# Output of a DFT surrogate (not calculations)

We ran ML-r²SCAN+U on Zn4CoTaO8 (Cmmm) and found that its conduction-band effective mass along c is 0.91 m₀.
We ran ML-r2SCAN on AcZnIO6 (P312) and found that its conduction-band effective mass along c is 0.55 m₀.